Estimated by a model fitted to DFT

Li(110) on top of VB(101) by ML-estimated r2SCAN+rVV10 (remark: this method has passed no lab check, and failed one on pairs that react) -> separation work 2.3 J m⁻²
Mg(0001) on top of α-silicon nitride-structured Si₃N₄(0001) by ML-estimated r2SCAN+rVV10 (remark: this method failed its lab check) -> separation work 1.7 J m⁻²
Fm-3m TiC(100) on Cmce Ba2PdF6(100) by ML-estimated r2SCAN+rVV10 (remark: this method failed a lab check: work of separation) -> ideal work of separation (W_sep) 1.1 J m⁻²
P63/mmc Ta2GaC(0001) on Pm-3m ZrRh3(111) by ML-estimated r2SCAN+rVV10 -> ideal work of separation (W_sep) 5.4 J m⁻²
cubic PtAl(110) on a cubic Laves phase MgCu₂(100) substrate by ML-estimated r2SCAN+rVV10 -> ideal work of separation (W_sep) 2.9 J m⁻²
P4/nmm ZrSiS(001) on Pm-3m ZrRu(110) by ML-estimated r2SCAN+rVV10 -> ideal work of separation (W_sep) 2 J m⁻²
Pnnm PtGe2(110) on Pm-3m ScF3(100) by ML-estimated r2SCAN+rVV10 (remark: this method failed a lab check: work of separation) -> ideal work of separation (W_sep) 0.4 J m⁻²
P-3m1 MgBr2(0001) on Fm-3m PbTe(111) by ML-estimated r2SCAN+rVV10 -> ideal work of separation (W_sep) 0.2 J m⁻²